Crystal & Symmetry & Method & ω_p [eV] \\
\hline
hafnium tin carbide & P63/mmc, #194 & ML-r2SCAN & 5.29 \\